Approximate values from a learned model for possibly hypothetical materials (not calculations)

Formula & Symmetry & Method & g(E$_F$) [per eV per atom] \\
\hline
HfMg$_6$Ga$_2$Ag$_5$Ge$_{11}$ & F-43m, No. 216 & ML-DFT (r2SCAN) & 0.227 \\